# Predictions of a model fitted to DFT for real and hypothetical materials

With ML-r2SCAN+rVV10 with HSE06 band edges, we obtain for the hexagonal CdSe(11-20)/hexagonal ScAl3C3(10-14) interface, fit 2 a VBM of CdSe relative to ScAl3C3 of -1.1 eV.
With ML-r2SCAN+rVV10 with HSE06 band edges, we obtain for F-43m AlP(110) on P-31m InSiTe3(0001) a VBM of AlP relative to InSiTe3 of -0.6 eV.
Calculations on the orthorhombic ZnSiN2(100)/Ba2GeO4(110) [Pnma] interface with ML-r2SCAN+rVV10 with HSE06 band edges yield a VBM of ZnSiN2 relative to Ba2GeO4 of 1.4 eV.
With ML-r2SCAN+rVV10 with HSE06 band edges, we obtain for the trigonal Te(10-10)/tetragonal BaTe2(100) interface a VBM of Te relative to BaTe2 of -0.1 eV.